Estimates for ideal, clean interfaces

a cubic Na2S (111)/rhombohedral RbYS2 (11-20) stack was studied in ML-r2SCAN+rVV10, where its work of separation equals 0.46 J/m².

Fm-3m Th(110) on P3221 SiO2(10-10) was studied in ML-r2SCAN+rVV10 (remark: this method failed a lab check: work of separation), where its work of separation equals 2.88 J/m².